Machine-learning estimates, not calculations

surrogate HSE gives Se(O)-Ca(Hf) in m-hafnium oxide an E_bind (energy released on pairing) for EF = Ev + Eg/2 of 0.37 eV. ML-estimated r²SCAN gives vacancy-mediated O diffusion on the Si sublattice in 4H-silicon carbide [P63mc] (+1 charge state) a migration barrier of 7.17 eV. ML-estimated HSE predicts that K(i)-Zr(Al) in θ-alumina has an E_bind (energy released on pairing) for (Zr(Al)-K(i))^{×} formed from Zr(Al)′ + K(i)^{•} of 1.13 eV. surrogate HSE gives Mn(i)-H(i) in beta-gallium oxide an E_bind (energy released on pairing) for (H(i)-Mn(i))^{••} formed from H(i)^{•} + Mn(i)^{•} of -0.11 eV.